Predictions of a model fitted to DFT.

| formula | space group | theory | estimated direct band gap [eV] |
|---|---|---|---|
| ordered Mg₀.₅Zn₀.₅Al₂Po₄ | P1 | ML-HSE06 | 1.51 |